Machine-learning estimates, not calculations

{"formula": "monoclinic HfO2", "case": "extra O atom between lattice sites adjacent to substitutional I on the O site", "xc": "ML-estimated HSE06", "remark": "shallow levels aren't counted", "ε(-1/-3) referenced to the valence band edge [eV]": 5.43}
{"formula": "α-Al2O3", "case": "Ca_Al-Sr_Al pair", "xc": "surrogate HSE06", "remark": "shallow levels aren't counted", "(-1/-2) level measured from the valence band maximum [eV]": 1.93}